amorphous Zr53Mg24Hf13Si10 oxide | ML-r²SCAN+rVV10 (remark: a learned potential made the glass) | ρ: 5.35 g/cm^3
glassy HfO₂-Y₂O₃-TiO₂ (molar ratio 50:19:31) | ML-r²SCAN+rVV10 (remark: a learned potential made the glass) | ρ: 6.79 g/cm^3
glassy ZrO₂-La₂O₃-BaO (molar ratio 92.2:3.6:4.1) | ML-r²SCAN+rVV10 (remark: a learned potential made the glass) | ρ: 5.54 g/cm^3
amorphous Ga82Ge18 oxide | ML-r²SCAN+rVV10 (remark: a learned potential made the glass) | ρ: 5.07 g/cm^3
amorphous Hf44Si40Ti16 oxide | ML-r²SCAN+rVV10 (remark: a learned potential made the glass) | ρ: 5.53 g/cm^3
glassy Mo₄₂Zr₃₈N₁₆Ni₄ | ML-r²SCAN (remark: a learned potential made the glass) | ρ: 7.93 g/cm^3
amorphous In75Zn20W5 oxide | ML-r²SCAN+rVV10 (remark: a learned potential made the glass) | ρ: 6.77 g/cm^3
melt-quenched amorphous Hf₆₀W₂₈Ni₁₂ | ML-r²SCAN (remark: a learned potential made the glass) | ρ: 14.73 g/cm^3